The numbers that follow are not calculations or measurements: all are machine-learned estimates of what the specified method would give. Some random noise has been added.

Evaluating the complex binding energy (> 0 is attractive) for neutral pair from neutral constituents for an interstitial Na atom adjacent to a vacant Sc site in C-type Sc2O3 with surrogate HSE06 gives 6.6 eV.
The binding energy of the complex (positive if bound) for neutral pair from neutral constituents for substitutional tellurium on the oxygen site paired with substitutional fluorine on the oxygen site (Te_{O}–F_{O}) in beta-Ga₂O₃ (C2/m), according to surrogate HSE06, is -0.5 eV.
[surrogate HSE06] The pair binding energy (neutral charge states, negative if unbound) for N substituting for Se adjacent to substitutional Co on the Mo site in ML MoSe2 is 0.8 eV.
The binding energy (positive if they attract) (between neutral defects) obtained with surrogate HSE06 for a nearest-neighbor Ru_Sc–Pd_i pair in C-type Sc2O3 is 1.2 eV.
The surrogate HSE06 number for the binding energy of the complex (neutral pair from neutral constituents, positive if bound) of the Ge(Si)–As(Si) pair in alpha-quartz silica (#154) is about 0.9 eV.
The surrogate HSE06 data give the binding energy E$_b$ (neutral defects, isolated defects minus complex) for Sc$_\text{i}$–Na$_\text{Cu}$ in cuprite copper(I) oxide as about 1.77 eV.
For the binding energy (positive if they attract) (between neutral defects) for the As–Sb complex (AsN–SbN) in beta-silicon nitride, the surrogate HSE06 value is 0.8 eV.
Surrogate HSE06 | the (O<sub>P</sub>–H<sub>P</sub>) defect complex in zinc-blende InP (F-43m, cubic) | association energy (neutral defects, positive if bound) | about 1.3 eV
Question: For an O self-interstitial paired with Nb substituting for Ga in monoclinic Ga2O3, what is the binding energy Eb (positive means attraction) for neutral defects in surrogate HSE06? Answer: about 2.9 eV.
The table lists the surrogate HSE06 complex binding energy (energy cost of separating the pair) for neutral defects for a vacancy of W next to Si on S's site in 2H-WS2 (P63/mmc) as about 1.55 eV.
